Surrogate-model predictions

h-BN in No. 194, defect pair of a substitutional oxygen impurity at the nitrogen site and a lithium interstitial by estimated DFT-HSE06 => binding energy E$_{b}$ (positive if bound) for ($\mathrm{O_{N}}$–$\mathrm{Li_{i}}$)$^{×}$ formed from $\mathrm{O_{N}}^{×}$ + $\mathrm{Li_{i}}^{×}$ 2.17 eV